Approximate values: calculated results with some random noise added.

For a system consisting of diffusion of interstitial Ge in diamond-cubic C (q=+2), the approximate hybrid DFT (HSE06) 3D migration energy barrier E_m is 5.58 eV.
For the interface of In0.5Ga0.5P grown on (001) GaAs, approximate DFT (r2SCAN) gives the conduction band offset ΔE_c (positive if lower in GaAs) as 0.17 eV.
With the approximate hybrid DFT (HSE06) functional, the pair binding energy (neutral defects, isolated defects minus complex) for the As–H complex (As_Si–H_i) in zinc-blende SiGe (ordered arrangement of the alloy atoms) (remark: As_Si–H_i(0) can rearrange into a lower defect; As_Si–H_i can rearrange into a lower defect) works out to about 1.31 eV.
The predicted binding energy between a solute atom and a vacancy (positive if favourable) for W-vacancy-assisted migration of W-site Nb in bcc W, using approximate DFT (r2SCAN), is 0.00 eV.
As for the As–vacancy complex (As_Si–V_O) in quartz (SiO2) (P3221, trigonal) (remark: the host may rearrange around As_Si–v_O(+1)), the pair binding energy (As_Si• + V_O× → (As_Si-V_O)•, isolated defects minus complex) with approximate hybrid DFT (HSE06) comes out at 3.06 eV.
[approximate hybrid DFT (HSE06)] The pair binding energy (neutral defects, isolated defects minus complex) for the Al–O complex (Al_C–O_C) in C (Fd-3m, cubic) is about 5.90 eV.
With the approximate hybrid DFT (HSE06) functional, the pair binding energy (E_F at midgap, isolated defects minus complex) for the Zn–Li complex (Zn_Ga–Li_i) in wurtzite GaN works out to 0.62 eV.
In this work, the mean segregation energy ΔE_seg per point defect for the Σ17(334) GB of Mo containing a monovacancy at the compact Mo site at the approximate r²SCAN (Ansatz, relaxing) level is about -2.96 eV.
Within approximate hybrid DFT (HSE06), the metastable E_CBM - E(2-/3-) for the C–H complex (C_O–H_i) in polar orthorhombic HfO2 (Pca21, orthorhombic) comes to 2.67 eV.
Within the approximate r²SCAN (VASP, unrelaxed) approximation, the segregation energy relative to the bulk for the B dopant occupying Si site 2 in the film of an a-Ti0.50(Si,Ge)0.50-on-Si0.5Ge0.5 contact (coordination 2 Ti + 3 Ge + 2 Si, sample 1) takes the value about -0.86 eV.
If you need the valence band offset ΔE_v (positive if lower in BaTiO3) for a Ba0.5Pb0.5TiO3/BaTiO3 heterostructure on NdScO3(001), approximate dielectric-dependent hybrid with spin–orbit coupling gives 0.51 eV.
For the Ge–F complex (Ge_Zr–F_i) in monoclinic ZrO2 (remark: Ge_Zr–F_i can rearrange into a lower defect; F_i can rearrange into a lower defect), the pair binding energy (Ge_Zr× + F_i′ → (Ge_Zr-F_i)′, isolated defects minus complex) at the approximate PBE0 level of theory is about 0.28 eV.
